These calculated values have been blurred a little, so none is exact.

Within the approximate r²SCAN approximation, the lowest energy found relative to the nearest pair (charge 0, 4.52 Å apart) for the complex formed by a substitutional As dopant and a substitutional Ga dopant in diamond cubic silicon (Fd-3m, no. 227) takes the value 0.38 eV.
The approximate r²SCAN data give the lowest energy found relative to the nearest pair (charge +3, 3.61 Å apart) for the complex formed by O on the C site and P on the Si site in 4H-silicon carbide as -0.85 eV.
The approximate r²SCAN lowest energy found relative to the nearest pair (charge -3, 4.42 Å apart) for the complex formed by C on the O site and La on the Hf site in polar orthorhombic hafnium oxide (Pca21, no. 29) is -0.5 eV.
Result for the complex formed by Al on the Hf site and Mg on the Hf site in monoclinic hafnium oxide, approximate r²SCAN level, lowest energy found relative to the nearest pair (charge -3, 4.54 Å apart): -0.1 eV.
